Machine-learning estimates, not calculations

4H-silicon carbide, interstitial vanadium next to a beryllium atom occupying a silicon lattice site
functional: surrogate HSE
remark: shallow levels aren't counted
(0/+) CTL above the VBM: 1.4 eV

cadmium telluride, nickel atom occupying a cadmium lattice site next to a silver atom occupying a cadmium lattice site
functional: surrogate HSE
remark: shallow levels aren't counted
(-/0) CTL above the VBM: 0.19 eV

monoclinic hafnia, interstitial cobalt next to a barium atom occupying a hafnium lattice site
functional: ML-estimated HSE
pair binding energy (positive means attraction) for (Ba_Hf-Co_i)³⁻ formed from Ba_Hf²⁻ + Co_i⁻: 0.15 eV

θ-Al2O3 in C2/m, Sn on Al's site next to interstitial Na
functional: estimated HSE
remark: shallow levels aren't counted
(0/2+) CTL above the VBM: 4.41 eV